crystal; symmetry; system; theory; remark; result
Sn(101)/single-layer GeSe contact; -; -; ML-r2SCAN+rVV10; -; unrelaxed interfacial cleavage energy 0.51 J/m²
AlAs0.4375Sb0.5625/In0.1875Ga0.8125As0.8125P0.1875 on InP(001); -; -; ML-HSE06 with spin–orbit coupling; this method failed a lab check; CBO (In0.1875Ga0.8125As0.8125P0.1875 − AlAs0.4375Sb0.5625) -0.69 eV
tetragonal Sm2ScGe2(110) slab; P4/mbm, no. 127; -; ML-r2SCAN; -; work function Φ 2.98 eV
monoclinic Ca11Al14O32; C2, no. 5; magnesium substituting for aluminum; an ML model of the study of a defect (r2SCAN, against HSE06's band edges); further charges may be stable; mid-gap defect formation energy in the most favourable chemical-potential limit 1.26 eV
monoclinic La2SbAsO8; Cm, no. 8; temp. 300 K; ML-r2SCAN; -; isotopically pure lattice thermal conductivity 3.4 W m⁻¹ K⁻¹
orthorhombic LaAu10Zn2; Fmmm, no. 69; -; ML-r2SCAN; -; bare plasma frequency ω_pl 4.63 eV
amorphous Zr0.63Hf0.37O0.781N0.813; -; -; ML-r2SCAN; a learned potential made the glass; low-frequency dielectric constant 28.2
Ni(100)/single-layer SnS contact; -; -; ML-r2SCAN+rVV10 with HSE06 band edges; this method failed a lab check; Schottky barrier to the conduction band 0.69 eV
monoclinic La4Ir2S; C2/m, no. 12; neutral vacant lanthanum site, La-rich conditions; ML-r2SCAN; -; defect formation enthalpy ΔH_f 2.88 eV
amorphous (SrO)0.63(HfO2)0.37; -; -; ML-r2SCAN+rVV10; a learned potential made the glass; energy of formation -3.40 eV atom⁻¹
rhombohedral scandium oxybromide(11-20) slab; R-3m, no. 166; from the bulk band edges; ML-HSE06; -; ionization potential 7.11 eV
Cs3La4ScS9; P21/c; (110) surface, from the bulk band edges; ML-r2SCAN+rVV10; -; ionization potential 4.71 eV
Y6P2Te3S; C2/m; -; ML-r2SCAN+rVV10; -; K_0 79 GPa
β-Al1.5Ga0.5O3/β-Al1.25In0.5Ga0.25O3 on β-Al0.25Ga1.75O3(010); -; -; an ML model of a dielectric-dependent hybrid with spin–orbit coupling; this method failed a lab check; CBO (β-Al1.25In0.5Ga0.25O3 − β-Al1.5Ga0.5O3) -1.14 eV
Ta3W; R-3m; W migration by the vacancy mechanism, path: the easiest; ML-r2SCAN on a learned potential's paths; -; migration energy 2.70 eV
monoclinic CaCuInTe3; Cm, no. 8; -; ML-r2SCAN+rVV10; -; G-modulus 10.3 GPa